TlW2O6 (space group Cmmm) by ML-r2SCAN meta-GGA → bulk elastic modulus 117 GPa
scandium aluminum telluride (Sc3AlTe6) (space group Cmc21) by ML-r2SCAN+rVV10 → bulk elastic modulus 47 GPa